Formula; Method; Remark; Estimated optical gap E_opt from Tauc extrapolation [eV]
a-Hf0.68Sc0.32O1.04N0.53; ML-r²SCAN with HSE06's shift; "a learned potential made the glass; this method failed a lab check"; 3.54
a-Ge23Te3Se74 (at.%); ML-r²SCAN with HSE06's shift; "a learned potential made the glass; this method failed a lab check"; 1.67
amorphous Hf30Sb47O23; ML-r²SCAN with HSE06's shift; "a learned potential made the glass; this method failed a lab check"; 1.75
amorphous Ta38W28Ti19Sb15 oxide; ML-r²SCAN with HSE06's shift; "a learned potential made the glass; this method failed a lab check"; 4.12
a-WO3–SiO2 (88 mol% WO3, 12 mol% SiO2); ML-r²SCAN with HSE06's shift; "a learned potential made the glass; this method failed a lab check"; 4.00
a-Ag55Zn10S35 (at.%); ML-r²SCAN with HSE06's shift; "a learned potential made the glass; this method failed a lab check"; 1.40
amorphous Mg69Sc31 oxide; ML-r²SCAN with HSE06's shift; "a learned potential made the glass; this method failed a lab check"; 5.05
amorphous Ti48Si43Ba9 oxide; ML-r²SCAN with HSE06's shift; "a learned potential made the glass; this method failed a lab check"; 4.42
amorphous Al46Y25Si23B6 oxide; ML-r²SCAN with HSE06's shift; "a learned potential made the glass; this method failed a lab check"; 6.21
a-Sb21Te34Se45 (at.%); ML-r²SCAN with HSE06's shift; "a learned potential made the glass; this method failed a lab check"; 0.79
amorphous Ge37P18Ni13Te32; ML-r²SCAN with HSE06's shift; "a learned potential made the glass; this method failed a lab check"; 0.59
amorphous Al74B21In5 oxide; ML-r²SCAN with HSE06's shift; "a learned potential made the glass; this method failed a lab check"; 5.03
a-BaO–ZnO (91 mol% BaO, 9 mol% ZnO); ML-r²SCAN with HSE06's shift; "a learned potential made the glass; this method failed a lab check"; 3.40
a-ZrO2–Ta2O5 (93.6 mol% ZrO2, 6.4 mol% Ta2O5); ML-r²SCAN with HSE06's shift; "a learned potential made the glass; this method failed a lab check"; 4.94
amorphous Hf0.58Al0.27Zr0.1Si0.05O1.865; ML-r²SCAN with HSE06's shift; "a learned potential made the glass; this method failed a lab check"; 5.53
a-(SiO2)0.851(B2O3)0.121(Al2O3)0.029; ML-r²SCAN with HSE06's shift; "a learned potential made the glass; this method failed a lab check"; 7.98
amorphous Zr29Se65S6; ML-r²SCAN with HSE06's shift; "a learned potential made the glass; this method failed a lab check"; 1.79
a-Si0.89Mg0.11O0.45N0.96; ML-r²SCAN with HSE06's shift; "a learned potential made the glass; this method failed a lab check"; 4.89
a-La0.54Al0.46O0.72N0.52; ML-r²SCAN with HSE06's shift; "a learned potential made the glass; this method failed a lab check"; 3.38
a-(Ta2O5)0.351(TeO2)0.338(PbO)0.311; ML-r²SCAN with HSE06's shift; "a learned potential made the glass; this method failed a lab check"; 4.03
a-As32Sb10P58 (at.%); ML-r²SCAN with HSE06's shift; "a learned potential made the glass; this method failed a lab check"; 0.97
amorphous Si66Mg34 oxynitride with 61% N; ML-r²SCAN with HSE06's shift; "a learned potential made the glass; this method failed a lab check"; 4.82
a-S80Te20; ML-r²SCAN with HSE06's shift; "a learned potential made the glass; this method failed a lab check"; 1.46
a-(Al2O3)0.258(MgO)0.428(SiO2)0.314; ML-r²SCAN with HSE06's shift; "a learned potential made the glass; this method failed a lab check"; 5.54
amorphous Te68Nb24W8 oxide; ML-r²SCAN with HSE06's shift; "a learned potential made the glass; this method failed a lab check"; 3.56
amorphous Sr48Si32Co20 oxide; ML-r²SCAN with HSE06's shift; "a learned potential made the glass; this method failed a lab check"; 4.43
a-Ag13Sr4P53Se30 (at.%); ML-r²SCAN with HSE06's shift; "a learned potential made the glass; this method failed a lab check"; 1.07
a-Si5Te95 (at.%); ML-r²SCAN with HSE06's shift; "a learned potential made the glass; this method failed a lab check"; 0.53
amorphous Si72K19Ti9 oxynitride with 77% N; ML-r²SCAN with HSE06's shift; "a learned potential made the glass; this method failed a lab check"; 3.31
a-Sr34As16Sb50 (at.%); ML-r²SCAN with HSE06's shift; "a learned potential made the glass; this method failed a lab check"; 1.09
a-Sn3Ge16Sb18Se63 (at.%); ML-r²SCAN with HSE06's shift; "a learned potential made the glass; this method failed a lab check"; 1.58
a-(SiO2)0.424(TiO2)0.293(SrO)0.196(B2O3)0.087; ML-r²SCAN with HSE06's shift; "a learned potential made the glass; this method failed a lab check"; 4.56